Machine-learning estimates, not calculations

I4/mmm VNi3(001) on P63/mmc ScAl3C3(10-10) / ML-predicted r2SCAN+rVV10 (remark: this method failed a lab check: work of separation) / work of separation: 2.26 J m⁻²
Fd-3m YRh2(111)/Fm-3m SnTe(100) interface / ML-predicted r2SCAN+rVV10 (remark: this method failed a lab check: work of separation) / work of separation: 2.71 J m⁻²
Fd-3m ZnAl2S4(100)/Fm-3m YN(100) interface / ML-predicted r2SCAN+rVV10 / work of separation: 0.79 J m⁻²
R-3m B13C2(01-12)/Im-3m W(110) interface / ML-predicted r2SCAN+rVV10 / work of separation: 5.26 J m⁻²
Pbam Ru5Si3(110)/P63/mmc Ta3AlC2(0001) interface / ML-predicted r2SCAN+rVV10 / work of separation: 5.25 J m⁻²
Fd-3m ZrMo2(100)/P63/mmc Ru(10-10) interface / ML-predicted r2SCAN+rVV10 / work of separation: 5.39 J m⁻²
P63/mmc TaS2(0001)/F-43m GaSb(111)B interface / ML-predicted r2SCAN+rVV10 (remark: this method failed a lab check: work of separation) / work of separation: 0.64 J m⁻²
Pm-3m RuAl(110)/Fm-3m Ag(111) interface / ML-predicted r2SCAN+rVV10 / work of separation: 2.71 J m⁻²
Pbam Ru5Si3(010)/P6422 TaSi2(10-10) interface / ML-predicted r2SCAN+rVV10 / work of separation: 5.17 J m⁻²
P-4m2 AlGaAs2(100) [zincblende (110)]/Fm-3m LiBr(110) interface / ML-predicted r2SCAN+rVV10 / work of separation: 0.8 J m⁻²
Fm-3m YB12(100)/P-4m2 Si3Ge(112) [diamond structure (110)] interface / ML-predicted r2SCAN+rVV10 (remark: this method failed a lab check: work of separation) / work of separation: 2.4 J m⁻²
I4/mcm Ta2B(211)/Im-3m Cs(100) interface / ML-predicted r2SCAN+rVV10 / work of separation: 1.01 J m⁻²
Fd-3m ScNi2(100)/Fm-3m CsF(100) interface / ML-predicted r2SCAN+rVV10 (remark: this method failed a lab check: work of separation) / work of separation: 1.04 J m⁻²
Pm-3n Nb3Au(100)/Pm-3m VRh3(110) interface / ML-predicted r2SCAN+rVV10 / work of separation: 5.26 J m⁻²
I4/mcm W2B(101)/Pm-3n Nb3Au(111) interface / ML-predicted r2SCAN+rVV10 / work of separation: 5.27 J m⁻²
R-3m KYS2(0001)/I222 Ag2BaSnS4(010) interface / ML-predicted r2SCAN+rVV10 / work of separation: 0.27 J m⁻²